Estimates for ideal, clean interfaces

## tetragonal BaZrN<sub>2</sub> (001) covered by half-Heusler LiAlSi (100)
estimated r2SCAN+rVV10 results
work of interfacial separation: 2.01 J m-2

## orthorhombic ZnAs (010) covered by tetragonal TaRu (101)
estimated r2SCAN+rVV10 results
remark: this method failed a lab check: work of separation
work of interfacial separation: 2.58 J m-2

## film of Mo (110) on CoO-terminated delafossite-type PtCoO<sub>2</sub> (01−11)
estimated r2SCAN+rVV10 results
remark: this method has passed no lab check, and failed one on pairs that react
work of separation (WoS): 3.66 J m-2

## rhombohedral RbLaO<sub>2</sub> (0001) covered by orthorhombic MgGeN<sub>2</sub> (100)
estimated r2SCAN+rVV10 results
work of interfacial separation: 0.35 J m-2

## trigonal Co<sub>2</sub>AlSi<sub>2</sub> (0001) covered by rhombohedral NiS (02-21)
estimated r2SCAN+rVV10 results
work of interfacial separation: 1.66 J m-2

## trigonal SrMg<sub>2</sub>Bi<sub>2</sub> (0001) covered by tetragonal Ba<sub>2</sub>SnO<sub>4</sub> (001)
estimated r2SCAN+rVV10 results
work of interfacial separation: 1.05 J m-2

## cubic YbHg (111) covered by rhombohedral PtTe (0001)
estimated r2SCAN+rVV10 results
work of interfacial separation: 1.59 J m-2

## film of Pt<sub>3</sub>Sn (111) on B-terminated CuAl2-type Ta<sub>2</sub>B (001)
estimated r2SCAN+rVV10 results
remark: this method has passed no lab check, and failed one on pairs that react
work of separation (WoS): 3.64 J m-2